- AlGa3Cu56SiTe3 in P3m1, no. 156: ML-r²SCAN plasma frequency ω_p 4.26 eV